ML-r2SCAN predicts that Mn2LaAsN2 (P21/m) has a mean linear CTE at 300 K of 10.1 ppm/K.
ML-r2SCAN gives a dilute Rh impurity in Sc (P63/mmc) a solution enthalpy referenced to the pure solute element of -1.12 eV.
ML-r2SCAN+rVV10 with HSE06 band edges predicts that I4122 CdAs2 (100) covered by Fddd TiSi2 (001) (remark: this method failed a lab check) has an n-type barrier height of 0.14 eV.
ML-PBEsol predicts that the (0001) facet of Ni12Ca2GeC4 (R-3m) has a surface formation energy of 1.60 J m⁻².